Estimates, from a fitted model

Columns: ML-estimated Young's modulus [GPa]; ML-estimated Debye characteristic temperature [K]; ML-estimated formation enthalpy per atom [eV per atom]; ML-estimated atomic volume [Å³]
TaNbFe4N4 (tantalum niobium iron nitride), 300, 479, -0.56, 10.07
rhombohedral intermetallic Lu6Cu7 (R-3m), 90, 219, -0.26, 19.48
intermetallic ZrPb5, 38, 117, -0.19, 27.3
Rh23B50 (rhodium boride), 300, 595, -0.25, 8.94
Zr0.98Ti0.9408Hf0.0392V0.04C2, 410, 759, -1.0, 11.79
K2LiEuSe3 (potassium lithium europium selenide), 32, 188, -1.6, 28.7
Zr0.3Ti0.7B2 (zirconium titanium boride), 554, 1080, -1.1, 9.06
Er0.667Yb0.6337Sm0.0334Lu0.667Si2O7, 190, 476, -3.5, 12.62
intermetallic Cr2.94Cu0.06Pb, 130, 308, 0.19, 15.29
YbCoP, 160, 306, -1.1, 15.74
intermetallic Ho2Cr7, 130, 349, 0.05, 15.62
Ti0.65Ta0.11V0.24C0.19N0.81, 430, 750, -1.5, 9.72
Sm0.98Ca0.02SbO3, 90, 304, -2.7, 16.07
Tm2Zn2S5, 80, 285, -1.7, 21.7
HfNbTaTiZrN5, 420, 561, -1.6, 10.99
Mg2Si3, 80, 472, -0.05, 19.29
orthorhombic Mn0.16Fe0.84B (manganese iron boride) (Pnma), 340, 732, -0.37, 8.32
Lu3SbO7, 230, 435, -3.3, 12.66
cubic intermetallic GaVPd (Im-3m), 160, 330, -0.43, 14.43
Ta0.47V0.53C (tantalum vanadium carbide), 490, 700, -0.64, 10.09
Dy0.6Ca0.4Al2, 110, 381, -0.46, 20.8
Fe4Sb7.28Sn4.72, 110, 269, -0.07, 22.2
Mn3Si1.9305Ge0.0195, 230, 532, -0.38, 12.34
Ga3B, 120, 348, -0.02, 15.33